# ML estimates for materials that may not exist (not calculations)

| Formula | Symmetry | Method | Electronic permittivity |
|---|---|---|---|
| Al$_2$CrNbO$_7$ | Imma, orthorhombic | ML-HSE | 4.30 |
| Y2Sb2SeO11 | C2 | ML-r²SCAN | 3.85 |